# ML estimates (not first-principles results)

Calculations on β-(Al0.125Ga0.875)2O3/β-Al0.5In0.5GaO3 (substrate: β-Al0.75In0.25GaO3(−201)) with an ML model of a dielectric-dependent hybrid + SOC (remark: this method failed a lab check) yield a band offset VBM(β-Al0.25Ga1.75O3) − VBM(β-Al0.5In0.5GaO3) of -0.42 eV.
With ML-r2SCAN, we obtain for the (102) surface of AgBS2 (I-42d) (from the bulk band edges) an IP of 5.75 eV.
Calculations on P4/nmm BiOCl(001) on P63/mmc Na3P(0001) with ML-r2SCAN+rVV10 with HSE06 band edges yield a band offset VBM(BiOCl) − VBM(Na3P) of -3.58 eV.
Calculations on Pm-3m TiIr3(110) on F-43m ZnTe(110) with ML-r2SCAN+rVV10 with HSE06 band edges (remark: this method failed a lab check) yield an n-type Schottky barrier of 1.08 eV.
Calculations on Rb6Li2CeTh3Se12 (No. 2) with ML-r2SCAN+rVV10 yield an estimated bandgap energy of 1.05 eV.
With ML-r2SCAN+rVV10, we obtain for a film of KAlF4(001) [P4/mbm] on SrMg2As2(0001) [P-3m1] (remark: this method failed a lab check) an ideal work of separation of 0.24 J m⁻².
With ML-r2SCAN+rVV10, we obtain for GaCo4GeTe27As26 (No. 119) an estimated bandgap energy of 0.00 eV.
With ML-r2SCAN with HSE06 band edges, we obtain for an Y_Ca center in SrCaO2 (No. 141) (at the defect's most favorable μ limit) (remark: further charges may be stable) a formation energy with the Fermi level at midgap of -1.70 eV.